Machine-learning estimates, not calculations

estimated HSE06 gives an extra Fe atom between lattice sites and the O_i defect on neighbouring sites in monoclinic HfO2 a binding energy of the +2 complex of 0.82 eV. estimated HSE06 predicts that a F_Si substitution paired with a Se atom occupying a Si site in c-Si has a E_B (neutral) of 2.7 eV.